Estimated by a model fitted to DFT

With ML-r2SCAN+rVV10, we obtain for an YMg(100) (Pm3̄m)/zirconium dodecaboride (100) (Fm3̄m) junction a work of separation of 3.89 J/m².
With ML-r2SCAN+rVV10, we obtain for a titanium disilicide (111) (Fddd)/vanadium phosphide (101̄0) (P6₃/mmc) junction a work of separation of 2.44 J/m².
With ML-r2SCAN+rVV10, we obtain for P4/mmm NbIr(101) on I4/mcm Mo5Si3(110) a work of separation of 4.54 J/m².
With ML-r2SCAN+rVV10, we obtain for P63/mmc Co(0001) on I4/mcm Nb5Si3(101) a work of separation of 3.98 J/m².
With ML-r2SCAN+rVV10, we obtain for a rhodium(100) (Fm3̄m)/silver(100) (Fm3̄m) junction a work of separation of 3.05 J/m².
With ML-r2SCAN+rVV10, we obtain for a hafnium(101̄1) (P6₃/mmc)/boron nitride (0001) (P6₃/mmc) junction (remark: this method failed a lab check: work of separation) a work of separation of 0.41 J/m².
With ML-r2SCAN+rVV10, we obtain for a Gd₃BiO₃(100) (C2/m)/barium zinc oxysulfide (010) (Cmcm) junction a work of separation of 0.97 J/m².
With ML-r2SCAN+rVV10, we obtain for a titanium monosilicide (210) (Pnma)/BaMg₂Bi₂(101̄1) (P3̄m1) junction (remark: this method failed a lab check: work of separation) a work of separation of 0.95 J/m².
With ML-r2SCAN+rVV10, we obtain for an iridium(111) (Fm3̄m)/ditungsten carbide (101) (Pbcn) junction a work of separation of 4.96 J/m².
Calculations on a PtAl(111) (P2₁3)/nickel disilicide (111) (Fm3̄m) junction with ML-r2SCAN+rVV10 yield a work of separation of 3.52 J/m².
Calculations on a cobalt(101̄0) (P6₃/mmc)/strontium(101̄1) (P6₃/mmc) junction with ML-r2SCAN+rVV10 yield a work of separation of 2.49 J/m².
Calculations on a platinum(110) (Fm3̄m)/Mn₂Au(001) (I4/mmm) junction with ML-r2SCAN+rVV10 yield a work of separation of 4.9 J/m².